Estimates, from a fitted model

# ML-estimated band gap [eV]; ML-estimated enthalpy of formation ΔH_f [eV/atom]
K6Cd0.9Ba0.1Te4 is 2.5, -1.13
KSnAsS4 is 2.1, -0.65
TlAs0.7P0.3AuSe3 is 1.5, -0.19
Gd₂InCrO₆ is 3.1, -3.01
Zn₂BiPO₆ (P-1, triclinic) is 3.3, -1.96
lithium orthothiosilicate is 4.3, -1.38
SrAg₂GeSe₄ is 1.4, -0.77
Cd3Se2Cl2 is 2.6, -0.94